Estimated by a model fitted to DFT

Al(100) (Fm-3m)/BeO(11-20) (P63mc) interface by ML-predicted r2SCAN+rVV10 (remark: this method failed a lab check: work of separation) -> work of separation W_sep 0.5 J/m2
YAg(110) (Pm-3m)/Ti2InN(0001) (P63/mmc) interface by ML-predicted r2SCAN+rVV10 -> work of separation W_sep 2.9 J/m2
Bi(0001) (R-3m)/VIr3(100) (Pm-3m) interface by ML-predicted r2SCAN+rVV10 -> work of separation W_sep 2 J/m2
CoSn2(101) (I4/mcm)/SrMoO4(101) (I41/a) interface by ML-predicted r2SCAN+rVV10 (remark: this method failed a lab check: work of separation) -> work of separation W_sep 0.4 J/m2
FePd(001) (P4/mmm)/Ir4Si5(001) (P21/m) interface by ML-predicted r2SCAN+rVV10 -> work of separation W_sep 4 J/m2
I4/mcm KInTe2(100) on R-3m RbLaS2(0001) by ML-predicted r2SCAN+rVV10 -> work of separation W_sep 0.2 J/m2
SrCaGe(001) (Pnma)/Y2SiO5(11-1) (C2/c) interface by ML-predicted r2SCAN+rVV10 -> work of separation W_sep 1.2 J/m2
In2O3(110) (Ia-3)/MgWO4(110) (P2/c) interface by ML-predicted r2SCAN+rVV10 -> work of separation W_sep 2.2 J/m2